These calculated values have been blurred a little, so none is exact

Formula & System & Theory & Remark & Binding energy for E_F pinned at the conduction band's bottom [eV] \\
\hline
monoclinic HfO2 & complex of Nb on the Hf site and S on the O site & approximate HSE06 & some electrons of Nb_Hf–S_O(-2) may be the host's own; a level of Nb_Hf–S_O may be missing & 0.44 \\